Approximate values from a learned model for possibly hypothetical materials (not simulated directly):

We ran ML-r2SCAN on amorphous Ta0.47Ga0.24Ti0.16In0.13Ox (remark: a learned potential made the glass) and found that its static relative permittivity is 17.0.
We ran ML-r2SCAN on a Rh3Te2/AlN (10-10) Schottky junction and found that its interface energy per unit area is 2.16 J/m^2.